Surrogate-model predictions

Within surrogate hybrid DFT (HSE06), a boron-vacancy complex in cubic diamond (C) is found to have a pairing energy (Fermi level at the conduction band minimum, > 0 is attractive) of 1.3 eV.
Within ML-predicted hybrid DFT (HSE06), iodine substituting for phosphorus neighboring sodium substituting for indium in In1 P1 is found to have a pairing energy (neutral pair from neutral constituents, > 0 is attractive) of 3.68 eV.